Machine-learning estimates, not calculations

CsCl-type VTc(100)/cubic Sc3InN(100) was studied in ML-predicted r²SCAN+rVV10, where its work of separation (WoS) equals 3.18 J/m2.
Within ML-predicted r²SCAN+rVV10, Al-terminated V2AlC(0001) with a Ca(001) overlayer (remark: this method has passed no lab check, and failed one on pairs that react) is found to have an interfacial cleavage energy of 1.64 J/m2.
SrMoO3(110) with an Ir(111) overlayer was studied in ML-predicted r²SCAN+rVV10 (remark: this method has passed no lab check, and failed one on pairs that react), where its interfacial cleavage energy equals 2.3 J/m2.
rhombohedral Ba3Nb2O8(01-15)/trigonal Te(10-10) was studied in ML-predicted r²SCAN+rVV10, where its work of separation (WoS) equals 0.33 J/m2.
Within ML-predicted r²SCAN+rVV10, tetragonal CoSn2(100)/tetragonal AgInS2(110) (remark: this method failed a lab check: work of separation) is found to have a work of separation (WoS) of 0.75 J/m2.
Within ML-predicted r²SCAN+rVV10, R-3m KLuS2(10-14) on P4/nmm PrOCl(001) is found to have a work of separation (WoS) of 0.6 J/m2.
Within ML-predicted r²SCAN+rVV10, P63/mmc Be(0001) on I4/mmm TiGa3(101) is found to have a work of separation (WoS) of 2.87 J/m2.
Within ML-predicted r²SCAN+rVV10, B-terminated MgB2(0001) with a Sb(0001) overlayer (remark: this method has passed no lab check, and failed one on pairs that react) is found to have an interfacial cleavage energy of 1.42 J/m2.